Surrogate-model predictions

Task: estimate the ML-r2SCAN+rVV10 result for the Pb(111)/MoN(0001) interface (remark: this method has passed no lab check, and failed one on pairs that react).
Answer: work of separation 1.4 J/m²

Task: estimate the ML-r2SCAN+rVV10 result for Pd7Se2(001) [P2_1/c] on Rh(100) [Fm-3m].
Answer: work of separation 3.4 J/m²

Task: estimate the ML-r2SCAN+rVV10 result for the La(111)/ZnF2(110) interface (remark: this method failed a lab check: a work of adhesion's change between two substrates).
Answer: work of separation 2.1 J/m²

Q: What does ML-r2SCAN+rVV10 give for SrSe(100) [Fm-3m] on ZnAl2S4(100) [Fd-3m]?
A: The work of separation is 0.4 J/m².

Task: estimate the ML-r2SCAN+rVV10 result for R-3m HgIn(01-12) on Fd-3m YRh2(100).
Answer: work of separation 2.7 J/m²

Task: estimate the ML-r2SCAN+rVV10 result for Be(10-10) [P6_3/mmc] on Ga2O3(10-11) [R-3c] (remark: this method failed a lab check: work of separation).
Answer: work of separation 2.6 J/m²

Task: estimate the ML-r2SCAN+rVV10 result for Ti5Te4(110) [I4/m] on Hf5Te4(110) [I4/m].
Answer: work of separation 0.7 J/m²

Q: What does ML-r2SCAN+rVV10 give for ThRh3(100) [Pm-3m] on TiN(100) [Fm-3m]?
A: The work of separation is 3.8 J/m².

Task: estimate the ML-r2SCAN+rVV10 result for PrN(100) [Fm-3m] on NaH(100) [Fm-3m].
Answer: work of separation 0.4 J/m²

Task: estimate the ML-r2SCAN+rVV10 result for BaCu2O2(100) [I4_1/amd] on Er2O2Se(0001) [P-3m1].
Answer: work of separation 0.9 J/m²

Q: What does ML-r2SCAN+rVV10 give for TaB(010) [Cmcm] on ZrSiO4(100) [I4_1/amd] (remark: this method failed a lab check: work of separation)?
A: The work of separation is 2.1 J/m².

Q: What does ML-r2SCAN+rVV10 give for Be(0001) [P6_3/mmc] on MoTe2(0001) [P6_3/mmc] (remark: this method failed a lab check: work of separation)?
A: The work of separation is 0.4 J/m².

Q: What does ML-r2SCAN+rVV10 give for Ag(100) [Fm-3m] on AlInP2(100) [P-4m2] [zincblende (110)] (remark: this method failed a lab check: work of separation)?
A: The work of separation is 1.3 J/m².

Q: What does ML-r2SCAN+rVV10 give for YF3(010) [Pnma] on HfO2(111) [Fm-3m]?
A: The work of separation is 1 J/m².

Q: What does ML-r2SCAN+rVV10 give for Nb4O5(100) [P4_2/nmc] on CaSO4(010) [Cmcm] (remark: this method failed a lab check: work of separation)?
A: The work of separation is 1 J/m².

Q: What does ML-r2SCAN+rVV10 give for TaN(10-11) [P-62m] on ScPt(110) [Pm-3m]?
A: The work of separation is 3 J/m².

Q: What does ML-r2SCAN+rVV10 give for TiSe2(0001) [P-3m1] on CoGe2(110) [Cmce]?
A: The work of separation is 1 J/m².

Task: estimate the ML-r2SCAN+rVV10 result for Cr3C(011) [Pnma] on LiO(11-20) [P6_3/mmc] (remark: this method failed a lab check: work of separation).
Answer: work of separation 5.9 J/m²

Task: estimate the ML-r2SCAN+rVV10 result for Co(10-11) [P6_3/mmc] on ZnTe(110) [F-43m] (remark: this method failed a lab check: work of separation).
Answer: work of separation 1.5 J/m²

Task: estimate the ML-r2SCAN+rVV10 result for TmAu(110) [Pm-3m] on RuGa2(111) [Fddd] (remark: this method failed a lab check: work of separation).
Answer: work of separation 2.6 J/m²

Task: estimate the ML-r2SCAN+rVV10 result for Ir(111) [Fm-3m] on Y2C(0001) [R-3m].
Answer: work of separation 4.4 J/m²

Task: estimate the ML-r2SCAN+rVV10 result for Im-3m Mo(110) on I4/mcm Nb5Si3(101).
Answer: work of separation 4.5 J/m²

Task: estimate the ML-r2SCAN+rVV10 result for TiAl(101) on YB6(111) (calcium hexaboride structure) (remark: this method has passed no lab check, and failed one on pairs that react).
Answer: work of separation 3.1 J/m²

Task: estimate the ML-r2SCAN+rVV10 result for IrO2(100) [P4_2/mnm] on HfRu(111) [Pm-3m].
Answer: work of separation 4.8 J/m²

Q: What does ML-r2SCAN+rVV10 give for Pmmn Cu3Al(100) on I-42m V3S(101)?
A: The work of separation is 3 J/m².

Q: What does ML-r2SCAN+rVV10 give for MnF2(100) [P4_2/mnm] on Ba2MgWO6(110) [Fm-3m]?
A: The work of separation is 1.1 J/m².

Q: What does ML-r2SCAN+rVV10 give for YCuS2(001) [Pnma] on YOF(0001) [R-3m]?
A: The work of separation is 0.3 J/m².

Task: estimate the ML-r2SCAN+rVV10 result for V8N(110) [P4_2/mnm] on TiC(100) [Fm-3m].
Answer: work of separation 4.1 J/m²

Task: estimate the ML-r2SCAN+rVV10 result for TiTc(110) [Pm-3m] on Ag2ZnSnS4(001) [I-42m] (remark: this method failed a lab check: work of separation).
Answer: work of separation 2.9 J/m²

Q: What does ML-r2SCAN+rVV10 give for ZrTe3(001) [P2_1/m] on NaLuS2(10-14) [R-3m] (remark: this method failed a lab check: work of separation)?
A: The work of separation is 0.4 J/m².

Q: What does ML-r2SCAN+rVV10 give for the Pb(001)/WB(110) interface (remark: this method has passed no lab check, and failed one on pairs that react)?
A: The work of separation is 1.5 J/m².

Q: What does ML-r2SCAN+rVV10 give for GeTe(11-20) [R3m] on SrCaSi(100) [Pnma]?
A: The work of separation is 1.2 J/m².